ML-r²SCAN with HSE06 band edges gives a B_N center in Ga27As26N [P1] (at the defect's most favorable μ limit) (remark: further charges may be stable) an energy of defect formation with the Fermi level at the gap centre of 0.87 eV.

ML-r²SCAN+rVV10 predicts that a (101) slab of Cs2HgSnTe4 [P4/nmm] has a surface energy γ of 0.29 J m-2.

ML-r²SCAN+rVV10 gives 1L-TiS3 supported on HfSiS an energy per unit area to separate the interface into unrelaxed slabs of 0.33 J m-2.

ML-r²SCAN+rVV10 gives amorphous C0.753N0.247:H (23 at.% H, ρ = 2.787 g/cm³) (remark: a learned potential made the glass) an elastic modulus (E) of 462 GPa.

ML-r2SCAN predicts that the (In_Sr + Sr_In) defect complex in Sr5In2Sn2Pd5 [P-421m] (charge: 0) has a total energy change on exchanging the positions of two nearby atoms of 1.31 eV.

ML-r2SCAN predicts that the (Mn_Zr + Zr_Mn) defect complex in ZrMnAs [Pnma] (charge: 0) has a total energy change on exchanging the positions of two nearby atoms of 2.28 eV.

ML-r2SCAN predicts that a (213) slab of Pd5Cu2Sb [I4/mmm] has a surface energy γ of 1.46 J m-2.

ML-r²SCAN+rVV10 gives PSF3 [Cc] an estimated bandgap energy of 4.81 eV.

ML-RPBE predicts that a (111) slab of Ti4ZnGa [Pnma] has a vacuum work function of 3.66 eV.

ML-r2SCAN gives Zr6NiP2 [P-62m] a Drude plasma frequency of 3.15 eV.

ML-HSE06 gives BaSrZr2O6 [P4/mmm] an estimated bandgap energy of 4.84 eV.

ML-r2SCAN gives MgAuZn2Ge [I4mm] an intrinsic resistivity at 300 K of 14.8 μΩ-cm.

ML-r2SCAN gives Li2ClAsO4 [I-42m] an effective mass of holes of 4.9 mₑ.

ML-HSE06 gives MgPtO2 [P42/mmc] an estimated bandgap energy of 1.99 eV.

ML-r2SCAN gives the dilute limit of Zn doping in Nb [P6/mmm] an E_sol relative to the pure solute element of -0.11 eV.

ML-r²SCAN+rVV10 with HSE06 band edges predicts that the ScPd3(100)/K2HgO2(101) contact, fit 3 (remark: this method failed a lab check) has a barrier height Φ_Bn of 0.31 eV.